Estimates for ideal, clean interfaces

the cubic TiTc (111)/cubic TmMg (100) interface was studied in ML-predicted r2SCAN+rVV10, where its work of separation equals 3.56 J/m^2.
the orthorhombic Ca3Ti2O7 (110)/monoclinic GdNbO4 (010) interface was studied in ML-predicted r2SCAN+rVV10, where its work of separation equals 1.16 J/m^2.
the cubic ZrRu (100)/orthorhombic Cu3Sn (100) interface was studied in ML-predicted r2SCAN+rVV10, where its work of separation equals 3.38 J/m^2.
Within ML-predicted r2SCAN+rVV10, the hexagonal Ta2GaC (0001)/hexagonal AlN (0001)A interface (remark: this method failed a lab check: work of separation) is found to have a work of separation of 4.48 J/m^2.
Within ML-predicted r2SCAN+rVV10, the cubic PdCu3 (100)/rhombohedral Cr2O3 (0001) interface (remark: this method failed a lab check: work of separation) is found to have a work of separation of 1.87 J/m^2.
the tetragonal TiAl (101)/cubic DyNiSb (110) interface was studied in ML-predicted r2SCAN+rVV10 (remark: this method failed a lab check: work of separation), where its work of separation equals 2.5 J/m^2.
P-3m1 Sc2C(01-11) on I4/mcm Ni2B(211) was studied in ML-predicted r2SCAN+rVV10, where its work of separation equals 3.65 J/m^2.
the TiSi2 (021) (Cmcm)/cubic PdCu3 (110) interface was studied in ML-predicted r2SCAN+rVV10, where its work of separation equals 3.49 J/m^2.
Within ML-predicted r2SCAN+rVV10, the cubic LaZn (100)/hexagonal ZnO (10-10) interface (remark: this method failed a lab check: work of separation) is found to have a work of separation of 2.05 J/m^2.
Fm-3m NiSi2(110) on I-42d CuGaS2(110) was studied in ML-predicted r2SCAN+rVV10 (remark: this method failed a lab check: work of separation), where its work of separation equals 1.02 J/m^2.
Within ML-predicted r2SCAN+rVV10, the rhombohedral YI3 (0001)/tetragonal BiOCl (001) interface is found to have a work of separation of 0.2 J/m^2.
Within ML-predicted r2SCAN+rVV10, the interface between Ga (010) and B-terminated aluminium diboride-structured YB2 (0001) (remark: this method has passed no lab check, and failed one on pairs that react) is found to have a work of separation of 3.22 J/m^2.
CuPd(110) on Al-ended AlB2(0001) (aluminium diboride structure) was studied in ML-predicted r2SCAN+rVV10 (remark: this method has passed no lab check, and failed one on pairs that react), where its work of separation equals 4.13 J/m^2.
Within ML-predicted r2SCAN+rVV10, the hexagonal Ti2AlN (0001)/cubic RbI (110) interface (remark: this method failed a lab check: work of separation) is found to have a work of separation of 0.55 J/m^2.
the cubic LaTe (100)/cubic KCl (100) interface was studied in ML-predicted r2SCAN+rVV10 (remark: this method failed a lab check: work of separation), where its work of separation equals 0.49 J/m^2.
the cubic Pd3Sn (110)/monoclinic TiO (201) interface was studied in ML-predicted r2SCAN+rVV10, where its work of separation equals 2.96 J/m^2.
Im-3m Nb(110) on Ia-3 In2O3(110) was studied in ML-predicted r2SCAN+rVV10 (remark: this method failed a lab check: work of separation), where its work of separation equals 3.36 J/m^2.
Within ML-predicted r2SCAN+rVV10, the cubic Ti3AlC (100)/cubic LaZn (110) interface is found to have a work of separation of 2.56 J/m^2.
Within ML-predicted r2SCAN+rVV10, the cubic ThN (100)/cubic YAg (111) interface is found to have a work of separation of 1.88 J/m^2.
Within ML-predicted r2SCAN+rVV10, the cubic TmAu (110)/cubic C (100) interface (remark: this method failed a lab check: work of separation) is found to have a work of separation of 2.92 J/m^2.
the hexagonal WC (11-20)/orthorhombic CaSO4 (010) interface was studied in ML-predicted r2SCAN+rVV10 (remark: this method failed a lab check: work of separation), where its work of separation equals 0.59 J/m^2.
Within ML-predicted r2SCAN+rVV10, P-3m1 La2O3(0001) on Fm-3m TbN(100) is found to have a work of separation of 1.18 J/m^2.
Within ML-predicted r2SCAN+rVV10, the orthorhombic Sr3As4 (010)/cubic AlP (110) interface is found to have a work of separation of 0.92 J/m^2.
the orthorhombic V2B3 (010)/tetragonal MgGeP2 (001) interface was studied in ML-predicted r2SCAN+rVV10 (remark: this method failed a lab check: work of separation), where its work of separation equals 3.6 J/m^2.